Values estimated by a neural network for possibly hypothetical materials (not simulated directly).

## intermetallic SnMo [Fm-3m]
ML-r2SCAN+rVV10 results
bulk modulus K: 139 GPa

## ThNI [P4/nmm], Nb replacing Th (Nb_Th), Δμ at the growth limit of lowest defect ΔHf
ML-r2SCAN+rVV10 with HSE06 band edges results
remark: further charges may be stable
E_form (EF at midgap): 1.61 eV

## Fm-3m Al(111) on Cmcm ScGe2(010), fit 3
ML-r2SCAN+rVV10 results
remark: this method failed a lab check
work of separation: 2.29 J m-2

## molybdenum aluminum antimonide Mo6AlSb [Pm-3], (211) slab
ML-GGA-PBEsol results
work function Φ: 4.26 eV

## scandium vanadium silicide ScV2Si2 [I4/mmm], (101) slab
ML-r²SCAN results
work function Φ: 3.62 eV

## ErAu/GaN(000-1) stack
ML-r2SCAN with HSE06 band edges results
remark: this method failed a lab check; 4f levels left out
Schottky barrier to the conduction band: 0.48 eV

## Ba2ZrSe2S2 [Pnma]
ML-r²SCAN results
total (electronic + ionic) dielectric constant: 18.0

## monolayer GaTe on Ag(111)
ML-r2SCAN+rVV10 with HSE06 band edges results
remark: this method failed a lab check
Schottky barrier to the conduction band: 0.42 eV

## CaAgN [Aem2]
ML-r²SCAN results
estimated bandgap energy: 0.03 eV

## HfPd3/O-terminated diamond(111) stack
ML-r²SCAN results
energy per unit interface area: -3.38 J m-2

## ScAg/Ga2AsP(001) stack
ML-r2SCAN with HSE06 band edges results
remark: this method failed a lab check
Schottky barrier to the conduction band: 0.73 eV

## interface of Cd0.625Mg0.375Se with Hg0.625Zn0.375S0.1875Se0.625Te0.1875, strained to CdS0.6875Te0.3125 (001)
ML-HSE06+SOC results
remark: this method failed a lab check
barrier height for holes going from the first layer to the second layer: -0.73 eV

## CdAl2SeS3 [P1]
ML-r²SCAN results
remark: without LO-TO splitting
top zone-centre optical mode: 449 1/cm

## cadmium beryllium sulfide CdBeS2 [Pmm2], (013) slab
ML-r²SCAN results
surface energy per unit area: 0.46 J m-2

## intermetallic LiY3Al10 [Pmmm]
ML-r2SCAN+rVV10 results
bulk modulus K: 77 GPa

## Bi2HgSe4 [R-3m]
ML-r2SCAN+D4 results
estimated bandgap energy: 0.59 eV

## magnesium zinc oxide Mg2ZnO3 [Imm2]
ML-r²SCAN results
isotopically pure average lattice thermal conductivity at room temperature (r2SCAN, BTE): 41 W m-1 K-1

## AuW/a-HfO2 gate stack
ML-r²SCAN results
remark: a learned potential made the glass
unrelaxed interfacial separation energy per unit area: 1.05 J m-2

## Mo3SeF24 [Fm-3m]
ML-r²SCAN results
effective mass of electrons: 19.4 m_0

## strontium lanthanum oxide SrLa2O4 [P-1], (110) slab, from the bulk band edges
ML-r2SCAN+U results
VBM depth below vacuum: 4.26 eV

## FrY5Mg3Bi6S20 [Cmm2]
ML-r²SCAN results
r2SCAN electronic dielectric constant: 7.28

## amorphous 45B2O3-31Ga2O3-24Al2O3 (mol%)
ML-r2SCAN+rVV10 results
remark: a learned potential made the glass
energy of formation: -2.49 eV per atom

## amorphous Sb89Ti11 oxide
an ML model of a learned potential results
density: 4.37 g cm⁻³

## amorphous 43Al2O3-22.3B2O3-34.7HfO2 (mol%)
ML-r2SCAN+rVV10 results
remark: a learned potential made the glass
Young's modulus E: 126 GPa